Estimated by a model fitted to DFT

Within ML-predicted r2SCAN+rVV10, ZrO2(111) [Fm-3m] covered by VB(010) [Cmcm] (remark: this method failed a lab check: work of separation) is found to have a work of interfacial separation of 2.55 J/m².

Rh(111) [Fm-3m] covered by TiRu(100) [Pm-3m] was studied in ML-predicted r2SCAN+rVV10, where its work of interfacial separation equals 5.66 J/m².